These calculated values have been blurred a little, so none is exact

We ran approximate HSE06 on a complex of Si at a Hf site and a Hf vacancy in polar orthorhombic HfO2 (remark: the host may rearrange around Si_Hf–v_Hf(0); the host may rearrange around Si_Hf–v_Hf(-2)) and found that its position of the 0/-2 level above the VBM is 2.17 eV. When a complex of Si replacing an Y atom and an O_i interstitial in bixbyite Y2O3 is calculated with approximate HSE06, the ε(+1/-1) above the valence band maximum is 1.67 eV. When La at a site normally held by Hf adjacent to the Sr_Hf substitutional defect in HfZrO4 (space group Pc) (an ordered alloy) is calculated with approximate HSE06, the association energy for La_Hf(-1) + Sr_Hf(-2) → La_Hf–Sr_Hf(-3) is -0.45 eV. When a complex of germanium substituting for carbon and a hydrogen atom at an interstitial site in diamond (C) is calculated with approximate HSE06 (remark: Ge_C–H_i(0) is lower with its parts further apart), the thermodynamic charge transition level (+1/0) from the valence band is 2.24 eV. We ran approximate HSE06 on Ca at a Zr site paired with Nb in place of one Zr atom in monoclinic ZrO2 and found that its complex binding energy for total charge -3 is -0.11 eV. When the H interstitial with charge +1 in BN (hexagonal) is calculated with approximate r2SCAN, the migration barrier (within the (0 0 1) plane) is 0.88 eV. When a vacancy on the La site paired with a H atom at an interstitial site in hexagonal La2O3 is calculated with approximate HSE06, the ε(-2/-4) measured down from the conduction band edge is 1.31 eV. When a N_O substitution paired with interstitial F in α-quartz SiO2 is calculated with approximate HSE06 (remark: N_O–F_i can rearrange into a lower defect; F_i can rearrange into a lower defect), the binding energy for all-neutral constituents is 2.43 eV. When Zn on Si's site next to interstitial Cr in diamond cubic Si is calculated with approximate HSE06, the CBM-referenced depth of ε(+1/0) is 0.75 eV. When N on O's site next to a vacancy of O in crystalline InGaZnO4, with Ga and Zn ordered in rows is calculated with approximate HSE06 (remark: the host may rearrange around N_O–v_O(+4); N_O–v_O(+4) may not be converged), the E_C − ε(+4/+2) is 1.56 eV. When a complex of N at a S site and N at a S site in molybdenite (MoS2) (space group P63/mmc) is calculated with approximate HSE06, the neutral-state association energy is 0.51 eV. When substitutional Sn on the Ga site and one Sn atom in place of a host Ga atom side by side in monoclinic Ga2O3 is calculated with approximate HSE06, the E_B (neutral) is 0.6 eV.